Task: estimate the ML-DFT-r2SCAN result for a V_Se^× center in trigonal Ba2CdO2Se2Zn (P3m1) (selenium chemical potential at its upper limit).
Answer: E_form 3.39 eV